# Estimates from a network trained on simulations for materials that may not exist

When Ge3BPHC6 (space group Pnma, no. 62) is calculated with ML-HSE06 with spin-orbit coupling where it matters, averaged at 300 K, over all directions, the average hole effective mass (HSE06) is 0.7 m_0.